Crystal	Symmetry	Method	Static dielectric constant κ
C2O(TiO4)	P1	ML-r²SCAN	9.7
Ag4HgSi2S7	Cc	ML-r²SCAN	12.7
NaBa2B5O10	P2_1/m	ML-r²SCAN	7.8
Ge6O11(OH)2	P6_322	ML-r²SCAN	7.8
KScSe2	P212121	ML-r²SCANh	13.2
Mg2(SO4)S	Imma	ML-GGA-PBEsol	7.1
Sm2Ge2O7	C2/m	ML-r²SCAN and HSE06	10.3
InAl2GeO6	R-3	ML-r²SCAN+U and HSE06	10.7